Estimates from a network trained on simulations (not first-principles results):

ML-DFT-r2SCAN gives Ta4C3S2 in P3m1 a specific heat at constant volume at 298 K of 0.21 kJ/(kg K).

ML-DFT-r2SCAN predicts that Mg3NaPO6 in R-3c has an estimated slope of Eg versus the natural logarithm of volume of -9.3 eV.